compound	symmetry	theory	atomisation energy per atom including spin-orbit effects [eV/atom]
Bi1 F12 Mo3	No. 123	ML-r2SCAN	4.33